The following values are all machine-learning estimates of the named functional's results, rather than calculations or measurements. Some random noise has been added.

In ML-predicted DFT-r2SCAN, the relaxed interfacial work of separation associated with baddeleyite-type HfO2(001) coated with Pt(111), with 4.7 C atoms per square nanometre at the boundary (remark: not checked against measurements) is 0.8 J/m^2.
If ML-predicted r2SCAN+rVV10 is used for the Sn(100)/HfN(001) junction incorporating 8.9 atoms of S per square nanometre (remark: this method has passed no lab check, and failed one on pairs that react), the resulting relaxed separation work (lower of the values for leaving the impurity on the film or on the substrate) is 1.0 J/m^2.
Here the relaxed separation work (lower of the values for leaving the impurity on the film or on the substrate) for TaB(111) coated with RuAl(110), with N impurities at 5.9e14 cm⁻² at the boundary (remark: this method has passed no lab check, and failed one on pairs that react) is given by ML-predicted r2SCAN+rVV10 as 3.1 J/m^2.
In the ML-predicted DFT-r2SCAN description of α-cristobalite-type SiO2(001) covered first with 0.92 ML of Ti and then with Tl(0001) (remark: not checked against measurements), the relaxed interfacial work of separation is about 1.7 J/m^2.
Within the ML-predicted DFT-r2SCAN approximation, the relaxed work of separation (impurity left on the energetically preferred surface) for the Cu(111)/Ta-terminated Ta2N(0001) interface after the addition of 4.1 Si atoms per square nanometre (remark: not checked against measurements) takes the value about 2.8 J/m^2.
If you need the relaxed adhesion energy (work per area to split the interface, minimized over which surface keeps the impurity) for a layer of Ti(0001) on a substrate of TeO2(101) with 4.6 atoms/nm² of F sandwiched between them (remark: this method failed a lab check: a work of adhesion's change between two substrates), ML-predicted r2SCAN+rVV10 gives about 4.7 J/m^2.
At the ML-predicted r2SCAN+rVV10 level, the work of separation (relaxed separated slabs minus the joined interface, per unit area, with the impurity on its preferred side) for the Au(111)/SrMoO4(001) stack with 1 ML of B between the layers (remark: this method failed a lab check: a work of adhesion's change between two substrates) is 0.85 J/m^2.
The ML-predicted DFT-r2SCAN result for the interfacial work of separation (both surfaces relaxed, impurity retained by the one that binds it more strongly) of Al(111) deposited over 5.2 N atoms per square nanometre on TaSi2(11-21) (remark: not checked against measurements) is 1.8 J/m^2.
For the relaxed separation work (lower of the values for leaving the impurity on the film or on the substrate) of an interface holding 6.6 atoms of Ti per square nanometre between Zn(0001) and V-terminated V3Si(111) (remark: not checked against measurements), ML-predicted DFT-r2SCAN yields about 3.0 J/m^2.
Using ML-predicted DFT-r2SCAN, we find that the relaxed work of separation (cost per unit area of detaching the film, with the impurity on the more favourable face) for the RuAl(110)-on-WB(112) interface carrying an amount of F equivalent to 1/2 ML (remark: not checked against measurements) is 0.43 J/m^2.
In the ML-predicted r2SCAN+rVV10 description of the interface between Sb(0001) and ε-TaN-type TaN(10-11) containing 1.4e15 S atoms per square centimetre (remark: this method has passed no lab check, and failed one on pairs that react), the relaxed work of separation (cost per unit area of detaching the film, with the impurity on the more favourable face) is 0.83 J/m^2.
The ML-predicted r2SCAN+rVV10 prediction for the interfacial work of separation (both surfaces relaxed, impurity retained by the one that binds it more strongly) of the interface between Ni(001) and Mg-terminated KMgF3(001) containing 11.5 C atoms per square nanometre (remark: this method failed a lab check: a work of adhesion's change between two substrates) is 0.61 J/m^2.
If ML-predicted r2SCAN+rVV10 is used for a layer of Cr(110) on a substrate of WB(112) with an amount of Cr equivalent to 1/2 ML sandwiched between them (remark: this method has passed no lab check, and failed one on pairs that react), the resulting relaxed separation work is 3.31 J/m^2.
Property: relaxed separation work; system: a film of Cr(110) on Ta-terminated tungsten carbide-type TaN(0001) with Cl impurities at 6.7e14 cm⁻² at the interface (remark: not checked against measurements); ML-predicted DFT-r2SCAN value: about 0.2 J/m^2.
Note on the Ru(0001)/SrF2(110) junction incorporating N at 11.7 atoms per nm² (remark: not checked against measurements): relaxed separation work with ML-predicted DFT-r2SCAN is 0.1 J/m^2.
